Estimated by a model fitted to DFT

- Mo₂C(111) deposited on SiTe₂(011̄1): surrogate r2SCAN+rVV10 work of separation 3.02 J m-2
- Th(100) deposited on KI(100): surrogate r2SCAN+rVV10 (remark: this method failed a lab check: work of separation) work of separation 0.39 J m-2
- YGe₃(001) deposited on GaGeTe(0001): surrogate r2SCAN+rVV10 (remark: this method failed a lab check: work of separation) work of separation 0.43 J m-2
- NbC(100) deposited on PtSn(101̄1): surrogate r2SCAN+rVV10 work of separation 2.15 J m-2
- Ni₂Ge(001) deposited on Pd₄Se(100): surrogate r2SCAN+rVV10 work of separation 3.66 J m-2
- LaNi₂(111) deposited on CaCO₃(0001): surrogate r2SCAN+rVV10 (remark: this method failed a lab check: work of separation) work of separation 1.13 J m-2
- Ta₂N(0001) deposited on PbSb₂O₆(112̄0): surrogate r2SCAN+rVV10 (remark: this method failed a lab check: work of separation) work of separation 4.9 J m-2
- NbP(101) deposited on Pb₃O₄(100): surrogate r2SCAN+rVV10 (remark: this method failed a lab check: work of separation) work of separation 2.79 J m-2
- Co₂B(110) deposited on SrS(100): surrogate r2SCAN+rVV10 (remark: this method failed a lab check: work of separation) work of separation 1.35 J m-2
- FeRh(110) deposited on SrSe(100): surrogate r2SCAN+rVV10 (remark: this method failed a lab check: work of separation) work of separation 1.41 J m-2
- TaB(111) deposited on Ho₂O₂Se(011̄1): surrogate r2SCAN+rVV10 (remark: this method failed a lab check: work of separation) work of separation 1.78 J m-2
- Fd-3m ScNi2(111) on P63/mmc Hf(0001): surrogate r2SCAN+rVV10 work of separation 4.6 J m-2
- Hf₃Ge₂(100) deposited on Nb₃B₄(001): surrogate r2SCAN+rVV10 work of separation 4.15 J m-2
- ThP(100) deposited on Fe₂B(001): surrogate r2SCAN+rVV10 work of separation 2.91 J m-2
- Pnma Ni2Si(100) on P-1 Ca2V2O7(101): surrogate r2SCAN+rVV10 (remark: this method failed a lab check: work of separation) work of separation 1.26 J m-2
- LaSn₃(100) deposited on Dy(101̄0): surrogate r2SCAN+rVV10 work of separation 2.19 J m-2
- Cd(101̄1) deposited on AgInSe₂(101): surrogate r2SCAN+rVV10 (remark: this method failed a lab check: work of separation) work of separation 0.87 J m-2
- Ta(110) deposited on ZnGeAs₂(110): surrogate r2SCAN+rVV10 (remark: this method failed a lab check: work of separation) work of separation 2.86 J m-2
- Mg(101̄1) deposited on ZrSi₂(001): surrogate r2SCAN+rVV10 work of separation 1.97 J m-2
- Pm-3m SrMg(111) on I-42m V3S(101): surrogate r2SCAN+rVV10 work of separation 1.98 J m-2
- Fd-3m ZrW2(110) on R3m NiS(11-20): surrogate r2SCAN+rVV10 work of separation 4.21 J m-2
- LiPd(0001) deposited on Nb₂AlC(101̄0): surrogate r2SCAN+rVV10 work of separation 2.54 J m-2
- Zn(0001) on B-ended AlB2(0001) (aluminium diboride structure): surrogate r2SCAN+rVV10 (remark: this method has passed no lab check, and failed one on pairs that react) work of separation 1.52 J m-2
- Mg(0001)/TaN-terminated tungsten carbide-structured TaN(101̄1) stack: surrogate r2SCAN+rVV10 (remark: this method has passed no lab check, and failed one on pairs that react) work of separation 2.47 J m-2
- Ir(111)/B-terminated ScB₂(0001) stack: surrogate r2SCAN+rVV10 (remark: this method has passed no lab check, and failed one on pairs that react) work of separation 5.22 J m-2
- FeRh(100) deposited on Ni₃C(101̄4): surrogate r2SCAN+rVV10 work of separation 4.57 J m-2
- Cu(100) deposited on Co₂B(101): surrogate r2SCAN+rVV10 work of separation 3.73 J m-2
- InGaP₂(100) [zincblende (110)] deposited on WSe₂(0001): surrogate r2SCAN+rVV10 work of separation 0.3 J m-2
- α-W(100) deposited on CoGa₃(001): surrogate r2SCAN+rVV10 work of separation 4.59 J m-2
- CoSi₂(111) deposited on Bi₂O₂Se(101): surrogate r2SCAN+rVV10 (remark: this method failed a lab check: work of separation) work of separation 1.32 J m-2
- Ta(110)/β-silicon nitride-structured Si₃N₄(101̄0) stack: surrogate r2SCAN+rVV10 (remark: this method failed its lab check) work of separation 3.43 J m-2
- Ba₂SnO₄(001) deposited on Ca₄As₂O(001): surrogate r2SCAN+rVV10 work of separation 0.69 J m-2